Surrogate-model predictions

{"formula": "Ba2SnO4 (001) [I4/mmm] with a Ti2C (110) [Fd-3m] overlayer", "xc": "surrogate r²SCAN+rVV10", "remark": "this method failed a lab check: work of separation", "interfacial work of separation [J m-2]": 1.8}